Estimated by a model fitted to DFT

Task: estimate the surrogate r2SCAN+rVV10 result for a film of MoO2(010) (P21/c) on Ti3Al(0001) (P63/mmc).
Answer: ideal work of separation 4.2 J m-2

Task: estimate the surrogate r2SCAN+rVV10 result for a film of Co(0001) (P63/mmc) on SrCl2(111) (Fm-3m) (remark: this method failed a lab check: work of separation).
Answer: ideal work of separation 0.6 J m-2

Q: What does surrogate r2SCAN+rVV10 give for a film of MnIr(101) (P4/mmm) on Mo(110) (Im-3m)?
A: The ideal work of separation is 4.7 J m-2.

Q: What does surrogate r2SCAN+rVV10 give for a film of PdCu3(110) (Pm-3m) on SrMg2N2(0001) (P-3m1) (remark: this method failed a lab check: work of separation)?
A: The ideal work of separation is 1.8 J m-2.